- film of In₄Te₃ (010) [Pnnm] on Ba₃In₂O₆ (001) [I4/mmm]: ML-r²SCAN+rVV10 (remark: this method failed a lab check) work of separation W_sep 0.46 J/m^2
- SnSi₂₃Se₄₈ [C2]: ML-r2SCAN m_e* 1.14 m_0
- PbGeO₃/KTaO₃ heterojunction, pseudomorphic on KTaO₃(001): an ML model of a dielectric-dependent hybrid + spin-orbit coupling (remark: this method failed a lab check) band offset CBM(KTaO₃) − CBM(PbGeO₃) 1.92 eV
- Zn4In3C [P63/m]: ML-r²SCAN, quasi-harmonic to first order r²SCAN orientation-averaged coefficient of linear thermal expansion at 300 K 20.0 ×10⁻⁶ K⁻¹
- melt-quenched amorphous B₁₂.₆Al₁₀.₆Y₁₀.₂Si₅.₉O₅₇.₅N₃: ML-r²SCAN+rVV10 (remark: a learned potential made the glass) E_form -3.06 eV/atom
- Cs4PoO5 [I4]: ML-HSE06 electronic contribution to the dielectric constant 3.09
- Na3UNp2N6 [C2/m], Na vacancy: ML-HSE06 (remark: further charges may be stable) (+/0) level relative to the valence band maximum 0.22 eV
- InGa₁₅As₁₆ [R3m], temperature: 300: ML-r²SCAN+rVV10 average lattice thermal conductivity κ_L at 300 K without isotope scattering (Boltzmann transport equation, r2SCAN) 26.3 W m⁻¹ K⁻¹
- Zr3Zn2 [C2/m]: ML-r2SCAN predicted energy gap 0.00 eV
- melt-quenched amorphous Zn₁₆.₃Sn₁₅.₅Si₇O₆₁.₂: ML-r2SCAN (remark: a learned potential made the glass) ε_s 12.2
- K₃Sr₂C₆O₆N₆F [P1]: ML-r2SCAN m_e* 2.8 m_0
- amorphous La43Ta28Al25Te4 oxide: ML-r²SCAN+rVV10 (remark: a learned potential made the glass) gravimetric density 6.31 g/cm^3
- Tl2SiTe6 [F-43m], (110) surface: ML-r²SCAN+rVV10 vacuum work function 4.79 eV
- BaSrZr₂O₆ [P4/mmm], Pm atom occupying a Sr lattice site (Pm_Sr): ML-DD-RSH-CAM (remark: further charges may be stable; 4f levels left out) (+/0) level relative to the valence band maximum 5.75 eV
- NiMoO₄ [P2/c], Ni vacancy migration, ion charge: 2, path: the easiest: ML-r²SCAN on a learned potential's paths diffusion barrier 1.80 eV
- RhSn₂ on O-terminated diamond (110): ML-r²SCAN with HSE06 band edges (remark: this method failed a lab check) n-SBH 3.82 eV
- Co₅SiCu₂(011̄1) surface [P3̄c1]: ML-r2SCAN vacuum work function 4.63 eV
- ScAgMo₃ [P1]: ML-r2SCAN heat of formation 0.04 eV/atom
- LaIrIn [P2₁3]: ML-r2SCAN intrinsic resistivity at 300 K 96 micro-ohm cm
- Zn4Rh8Ga3Mg [P4/mmm]: ML-r²SCAN, from the Fermi surface average Drude plasma frequency 5.91 eV
- C₆H₁₄N₈O₂ [C2/c]: ML-r²SCAN+D4 heat of formation -0.24 eV/atom
- Ti₃Cu₄ on 3C-SiC (001): ML-r2SCAN specific interfacial energy 1.06 J/m^2
- CuTe(0001) surface [R3̄m]: ML-RPBE ΔE_OOH* (RPBE) 4.65 eV
- amorphous Zr0.8Ba0.2O1.8 on 4H-SiC: ML-r²SCAN with hybrid band edges (remark: a learned potential made the glass; this method failed a lab check) CBO (Zr₀.₈Ba₀.₂O₁.₈ relative to 4H-SiC) 0.40 eV